Machine-learning estimates, not calculations

* monoclinic HfO2, interstitial Fe, q = +1: ML-predicted r2SCAN long-range migration barrier 2.89 eV